Estimates for ideal, clean interfaces

estimated r2SCAN+rVV10 run on Rh(100) grown on IrSi(011) finished: work per unit area to separate the interface into two free surfaces = 4.22 J m-2
estimated r2SCAN+rVV10 run on P4/nmm TaMoN(001) on I4/mcm Ni2B(211) finished: work per unit area to separate the interface into two free surfaces = 2.55 J m-2
estimated r2SCAN+rVV10 run on P63/mmc MoS2(0001) on Fm-3m Li2O(111) finished: work per unit area to separate the interface into two free surfaces = 0.39 J m-2
estimated r2SCAN+rVV10 run on Mg(0001) grown on MoSi₂(001) finished: work per unit area to separate the interface into two free surfaces = 2.03 J m-2
estimated r2SCAN+rVV10 run on I4/mmm Gd2BiO2(103) on Pnnm PtO2(110) (remark: this method failed a lab check: work of separation) finished: work per unit area to separate the interface into two free surfaces = 2.96 J m-2
estimated r2SCAN+rVV10 run on V₃B₂(201) grown on ScPt(110) finished: work per unit area to separate the interface into two free surfaces = 3.66 J m-2
estimated r2SCAN+rVV10 run on SrVO₃(110) (cubic perovskite structure)–W(110) interface (remark: this method has passed no lab check, and failed one on pairs that react) finished: reversible work per unit area to separate the interface into two free surfaces = 2.29 J m-2
estimated r2SCAN+rVV10 run on Mo₃Ga(100) grown on ZrRu(110) finished: work per unit area to separate the interface into two free surfaces = 4.04 J m-2
estimated r2SCAN+rVV10 run on ZrPtGe(001) grown on WC(112̄0) finished: work per unit area to separate the interface into two free surfaces = 3.59 J m-2
estimated r2SCAN+rVV10 run on PtSi(011) (MnP structure)–Ce(001) interface (remark: this method has passed no lab check, and failed one on pairs that react) finished: reversible work per unit area to separate the interface into two free surfaces = 3.31 J m-2
estimated r2SCAN+rVV10 run on ZnAl₂S₄(111) grown on SrZn₂As₂(0001) finished: work per unit area to separate the interface into two free surfaces = 0.96 J m-2
estimated r2SCAN+rVV10 run on WSi₂(001) grown on HfSi(210) finished: work per unit area to separate the interface into two free surfaces = 2.79 J m-2